Predictions of a model fitted to DFT for known or invented materials (not first-principles results).

trigonal TbK2RbP2O8 (P-3m1)
functional: ML-HSE06
electronic permittivity: 2.6

Cr(110) on Pb-ended PbTiO3(100) (tetragonal perovskite structure)
functional: ML-r2SCAN+rVV10 with HSE06 band edges
electron barrier: 0.6 eV

orthorhombic Lu2Ba2Ge3O11 (Cmm2)
functional: ML-r2SCAN
static permittivity: 11

crystalline Sr3Ir–HfO2 interface
functional: ML-r2SCAN
remark: a learned potential made the glass
unrelaxed work of separation: 2.6 J/m²

orthorhombic Bi2FeS4 (Pnma), (001)-oriented surface, from the bulk band edges
functional: ML-r2SCAN
ionization potential: 5.1 eV

Cu (001) on top of Mo2C (110) (ζ-Fe2N type)
functional: ML-r2SCAN+rVV10
remark: this method failed a lab check
work of separation: 3.5 J/m²

amorphous Fe64Al29Cu7
functional: ML-r2SCAN
remark: a learned potential made the glass
density: 6.3 g/cm³

P4/nmm HfSiS (001)/Fm-3m Li2Te (111) interface
functional: ML-r2SCAN+rVV10 with HSE06 band edges
remark: this method failed a lab check
electron barrier: 2.8 eV

crystalline IrAlN2–Al2O3 interface
functional: ML-r2SCAN
remark: a learned potential made the glass
unrelaxed work of separation: 2.2 J/m²

cubic InTlFr2Cl6 (Fm-3m)
functional: ML-r2SCAN+rVV10
mean electron mass: 0.4 electron masses

Mo2CoIr (Pmmm)
functional: ML-r2SCAN
predicted band gap: 0.0 eV

orthorhombic Ba3Ge4PbO8 (Pbcm)
functional: ML-r2SCANh
remark: without LO-TO splitting
top optical phonon: 774 cm⁻¹

Rb2TiBr5 (Pmmm)
functional: ML-r2SCAN+U+rVV10
hole mass: 9 m_e

trigonal Co3FeGe2 (P-3m1)
functional: ML-r2SCAN, quasi-harmonic to first order
mean linear thermal expansion at 300 K by r2SCAN: 12 10⁻⁶/K

crystalline Mo3TcN4–HfO2 interface, with 7 O/nm² at the interface
functional: ML-r2SCAN
remark: a learned potential made the glass
unrelaxed work of separation: 3.4 J/m²

orthorhombic Mn2PdCd (Cmcm), (170)-oriented surface
functional: ML-r2SCAN
work function: 4.1 eV

trigonal NbSnVO6 (P-31c), at 300 kelvin
functional: ML-r2SCAN+U
isotopically pure lattice thermal conductivity: 8 W/(m K)

P212121 KAs(001) on Fm-3m CoO(100)
functional: ML-r2SCAN+rVV10
remark: this method failed a lab check
work of separation: 0.5 J/m²

BaCo6S8 (R-3), (01-12) surface
functional: ML-r2SCAN
work function: 4.9 eV

NbO(AsO4) (P-1), (10-2) surface
functional: ML-r2SCAN+rVV10
ionization potential: 8.4 eV

R-3m RbSmO2 (0001) covered by Fd-3m Si (100)
functional: ML-r2SCAN+rVV10 with HSE06 band edges
remark: 4f levels left out
valence offset (film less substrate): 0.4 eV

tetragonal K2Rb2OI2 (I4/mmm)
functional: ML-r2SCAN+rVV10
energy of formation: -1.5 eV per atom

CaPbClOF (P-1)
functional: ML-r2SCAN
predicted band gap: 3.8 eV

Fm-3m AgCl (110) covered by P63mc BeO (10-10), lattice match 2
functional: ML-r2SCAN+rVV10 with HSE06 band edges
valence offset (film less substrate): -2.0 eV